## CsCuGa2O4 [P-3m1], F on O's site
ML-r2SCAN with HSE06 band edges results
remark: further charges may be stable
(+/0) defect level above the top of the valence band: 2.50 eV

## cubic ZrOS, oxygen self-interstitial
ML-r2SCAN with HSE06 band edges results
remark: further charges may be stable
(+/0) defect level above the top of the valence band: 0.56 eV

## BaBi2Se4 [Fddd], selenium-on-bismuth antisite
ML-r2SCAN+rVV10 with HSE06 band edges results
remark: further charges may be stable
(+/0) defect level above the top of the valence band: 0.71 eV

## Li8TaPa7O24 [R3], lithium-on-protactinium antisite
ML-hybrid DFT (HSE06) results
remark: further charges may be stable
(+/0) defect level above the top of the valence band: 1.31 eV

## Sr3P6O6N8 [P-3], C on N's site
ML-r2SCAN with HSE06 band edges results
remark: further charges may be stable
(+/0) defect level above the top of the valence band: 0.59 eV

## CaNbF7 [P2_1/m], erbium substitutional on calcium
ML-r2SCAN with HSE06 band edges results
remark: further charges may be stable; 4f levels left out
(+/0) defect level above the top of the valence band: 5.30 eV

## Tm2Zr6Ta3InO24 [P-1], chlorine substitutional on oxygen
ML-hybrid DFT (HSE06) results
remark: further charges may be stable; 4f levels left out
(+/0) defect level above the top of the valence band: 4.47 eV

## RaV2O6 [C2/m], vanadium-on-radium antisite
ML-r2SCAN with HSE06 band edges results
remark: further charges may be stable
(+/0) defect level above the top of the valence band: 2.96 eV

## Ca2BaO3 [Cc], Se on Ca's site
ML-DD-RSH-CAM results
remark: further charges may be stable
(+/0) defect level above the top of the valence band: 2.53 eV

## CaZn3O4 [Cm], Na on Ca's site
ML-hybrid DFT (HSE06) results
remark: further charges may be stable
(+/0) defect level above the top of the valence band: 0.51 eV

## CaTi2O5 [Pbam], lanthanum substitutional on calcium
ML-hybrid DFT (HSE06) results
remark: further charges may be stable
(+/0) defect level above the top of the valence band: 3.86 eV

## Ba3RaNa4Sb12O36 [P2_12_12_1], sodium self-interstitial
ML-hybrid DFT (HSE06) results
remark: further charges may be stable
(+/0) defect level above the top of the valence band: 3.49 eV

## ZrSn3O8 [P-42_1m], vacant tin site
ML-hybrid DFT (HSE06) results
remark: further charges may be stable
(+/0) defect level above the top of the valence band: 1.22 eV

## SrCa2Be6Al3P9 [P2_1/c], oxygen substitutional on phosphorus
ML-r2SCAN with HSE06 band edges results
remark: further charges may be stable
(+/0) defect level above the top of the valence band: 1.43 eV

## NaBe4P3 [Cmcm], Cr on Be's site
ML-r2SCAN with HSE06 band edges results
remark: further charges may be stable
(+/0) defect level above the top of the valence band: 0.48 eV

## GaAlF6 [R-3], Pm on Ga's site
ML-r2SCAN with HSE06 band edges results
remark: further charges may be stable; 4f levels left out
(+/0) defect level above the top of the valence band: 2.03 eV

## ErBi2O4Cl [P4/mmm], tin substitutional on bismuth
ML-r2SCAN with HSE06 band edges results
remark: further charges may be stable; 4f levels left out
(+/0) defect level above the top of the valence band: 1.30 eV

## ordered inverse spinel Zn2TiO4, fluorine substitutional on oxygen
ML-hybrid DFT (HSE06) results
remark: further charges may be stable
(+/0) defect level above the top of the valence band: 3.58 eV

## Lu2SnS4 [Pnma], vacant sulfur site
ML-hybrid DFT (HSE06) results
remark: further charges may be stable
(+/0) defect level above the top of the valence band: 1.46 eV

## Mg2Si [Fm-3m], vacant silicon site
ML-DD-RSH-CAM results
remark: further charges may be stable
(+/0) defect level above the top of the valence band: 0.52 eV

## KTbZnTe3 [Cmcm], tellurium-on-zinc antisite
ML-hybrid DFT (HSE06) results
remark: further charges may be stable; 4f levels left out
(+/0) defect level above the top of the valence band: 0.39 eV

## BaSiTeO6 [P312], carbon substitutional on oxygen
ML-DD-RSH-CAM results
remark: further charges may be stable
(+/0) defect level above the top of the valence band: 4.72 eV

## Sr3(BO3)2 [R-3c], gallium substitutional on boron
ML-hybrid DFT (HSE06) results
remark: further charges may be stable
(+/0) defect level above the top of the valence band: 1.07 eV

## ZnAsSe [C2/m], fluorine substitutional on selenium
ML-r2SCAN+rVV10 with HSE06 band edges results
remark: further charges may be stable
(+/0) defect level above the top of the valence band: 0.62 eV